compound  method  remark  valence band discontinuity ΔE<sub>v</sub> (positive if higher in the first layer) [eV]
In<sub>0.9375</sub>Al<sub>0.0625</sub>P/In<sub>0.5</sub>Al<sub>0.125</sub>Ga<sub>0.375</sub>As<sub>0.625</sub>P<sub>0.375</sub> heterojunction, pseudomorphic on GaAs(001)  ML-HSE06+SOC  this method failed a lab check  -0.25
AlAs0.4375Sb0.5625/Al0.9375Ga0.0625P on InP(001)  ML-HSE06+SOC  this method failed a lab check  0.66
InAs0.1875P0.8125/Al0.125Ga0.875Sb on GaSb(001)  ML-HSE06+SOC  this method failed a lab check  -0.70
In<sub>0.25</sub>Ga<sub>0.75</sub>As<sub>0.75</sub>Sb<sub>0.25</sub>/GaAs<sub>0.1875</sub>Sb<sub>0.8125</sub> heterojunction, pseudomorphic on GaAs<sub>0.4375</sub>Sb<sub>0.5625</sub>(001)  ML-HSE06+SOC  this method failed a lab check  -0.38
In<sub>0.5</sub>Al<sub>0.5</sub>As/Al<sub>0.875</sub>Ga<sub>0.125</sub>As<sub>0.375</sub>Sb<sub>0.625</sub> heterojunction, pseudomorphic on In<sub>0.625</sub>Al<sub>0.375</sub>As(001)  ML-HSE06+SOC  this method failed a lab check  -0.40
In<sub>0.5625</sub>Ga<sub>0.4375</sub>As/MgS heterojunction, pseudomorphic on InP(001)  ML-HSE06+SOC  this method failed a lab check  2.23
InAs<sub>0.875</sub>P<sub>0.125</sub>/Al<sub>0.1875</sub>Ga<sub>0.8125</sub>As heterojunction, pseudomorphic on GaSb(001)  ML-HSE06+SOC  this method failed a lab check  -0.26
Al<sub>0.125</sub>Ga<sub>0.875</sub>As<sub>0.375</sub>Sb<sub>0.625</sub>/In<sub>0.375</sub>Al<sub>0.3125</sub>Ga<sub>0.3125</sub>As heterojunction, pseudomorphic on Ge(001)  ML-HSE06+SOC  this method failed a lab check  0.78
AlAs<sub>0.75</sub>P<sub>0.25</sub>/In<sub>0.125</sub>Ga<sub>0.875</sub>P heterojunction, pseudomorphic on GaAs(001)  ML-HSE06+SOC  this method failed a lab check  -0.33
Al<sub>0.25</sub>Ga<sub>0.75</sub>As<sub>0.8125</sub>P<sub>0.1875</sub>/Ge heterojunction, pseudomorphic on GaAs(001)  ML-HSE06+SOC  this method failed a lab check  -0.79
In<sub>0.5625</sub>Ga<sub>0.4375</sub>As/Zn<sub>0.6875</sub>Mg<sub>0.3125</sub>Se heterojunction, pseudomorphic on In<sub>0.25</sub>Ga<sub>0.75</sub>As(110)  ML-HSE06+SOC  this method failed a lab check  1.36
GaAs0.375Sb0.625/In0.3125Al0.3125Ga0.375P on GaAs(001)  ML-HSE06+SOC  this method failed a lab check  1.39